Task: estimate the ML-HSE06 with spin–orbit coupling result for the AlP–In0.125Al0.875As0.125Sb0.875 heterointerface, (110) orientation, at the in-plane lattice constant of In0.75Al0.25As (remark: this method failed a lab check).
Answer: hole barrier from AlP into In0.125Al0.875As0.125Sb0.875 -0.95 eV

Task: estimate the ML-DFT-r2SCAN result for Y2Pt6As [R-3m].
Answer: rigidity modulus 55 GPa

Task: estimate the ML-HSE06 with spin–orbit coupling result for the GaSb0.0625As0.9375–Ga0.375Al0.625Sb heterointerface, (001) orientation, at the in-plane lattice constant of GaAs (remark: this method failed a lab check).
Answer: hole barrier from GaAs0.9375Sb0.0625 into Al0.625Ga0.375Sb -0.78 eV

Q: What does ML-r2SCAN+rVV10 give for silicon calcium zirconium oxynitride glass (Ca/(Si+Ca+Zr) = 0.33, Zr/(Si+Ca+Zr) = 0.09, N/(N+O) = 0.1) (remark: a learned potential made the glass)?
A: The energy of formation ΔEf is -2.99 eV atom⁻¹.

Q: What does ML-r2SCAN+rVV10 with HSE06 band edges give for the Al(100)/monolayer α-In2Se3 (octahedral In down) contact (remark: this method failed a lab check)?
A: The φBn is -0.01 eV.

Task: estimate the ML-DFT-r2SCAN result for hexagonal Li14Ga3Si4Au5 [P63/mmc].
Answer: bare plasma frequency ωpl 3.43 eV

Q: What does ML-DFT-r2SCAN give for a crystalline Os3HfC4 gate electrode on a-HfO2, with 4.5 interfacial O atoms per nm² (remark: a learned potential made the glass)?
A: The unrelaxed W_sep is 3.16 J/m2.

Task: estimate the ML-r2SCAN+rVV10 result for monoclinic CaAgBiS3 [P21/m] (remark: without LO-TO splitting).
Answer: highest phonon wavenumber at q = 0 (without LO–TO splitting) 274 1/cm

Task: estimate the ML-DFT-r2SCAN result for tetragonal Cr3Fe4Sb4 [P4mm].
Answer: compression modulus 67 GPa

Task: estimate the ML-DFT-r2SCAN result for the (001) surface of Ca12Mg3Al3Fe2 [P1].
Answer: surface energy per unit area 0.59 J/m2

Task: estimate the ML-r2SCAN+rVV10 with HSE06 band edges result for an Ag(111) coating on CaTiO3(100).
Answer: φBn 0.29 eV

Task: estimate the ML-r2SCANh result for triclinic Mg23YNbW7O48 [P-1].
Answer: estimated E_gap 4.37 eV

Q: What does ML-r2SCAN and r2SCAN+rVV10 give for Rb2NaAlAs2 [Ibam]?
A: The optical permittivity ε_opt is 5.85.

Task: estimate the ML-r2SCAN+rVV10 result for indium boron oxynitride glass (B/(In+B) = 0.31, N/(N+O) = 0.25) (remark: a learned potential made the glass).
Answer: dens. 5.86 g/cm³

Q: What does ML-DFT-HSE06 give for the orthorhombic RaCu2O3(110) surface [Cmmm] (from the bulk band edges)?
A: The ionization energy is 4.64 eV.

Q: What does ML-DFT-r2SCAN give for orthorhombic RuCu4Zn5 [Pmmm]?
A: The compression modulus is 146 GPa.